Learned estimates of DFT results for materials that may not exist

Li6Ca4SiTeSe12 (#2)
functional: ML-r²SCAN
vibrational free energy (600 K): -164 meV/atom